Estimates for ideal, clean interfaces

hafnium pentatelluride (010)/yttrium tetraboride (100) interface; ML-estimated r²SCAN+rVV10; ideal work of separation 1.3 J/m^2
Cmcm NbB(001) on P42/mnm ZnF2(100); ML-estimated r²SCAN+rVV10 (remark: this method failed a lab check: work of separation); ideal work of separation 1.8 J/m^2